Learned estimates of DFT results

GaN covered by Ge0.1Si0.9O2; ML-r2SCAN with hybrid band edges (remark: a learned potential made the glass; this method failed a lab check); conduction band offset (CBO, Si0.9Ge0.1O2 relative to GaN) 3.43 eV
4H-SiC covered by Si0.8Hf0.2O1.71P0.19; ML-r2SCAN with hybrid band edges (remark: a learned potential made the glass; this method failed a lab check); conduction band offset (CBO, Si0.8Hf0.2O1.71P0.19 relative to 4H-SiC) 2.81 eV
InGaAs2 covered by Nb2S5; ML-r2SCAN with hybrid band edges (remark: a learned potential made the glass; this method failed a lab check); conduction band offset (CBO, Nb2S5 relative to InGaAs2) 1.52 eV
amorphous P0.8La0.2O1.67N0.42 on GaN; ML-r2SCAN with hybrid band edges (remark: a learned potential made the glass; this method failed a lab check); conduction band offset (CBO, P0.8La0.2O1.67N0.42 relative to GaN) 4.04 eV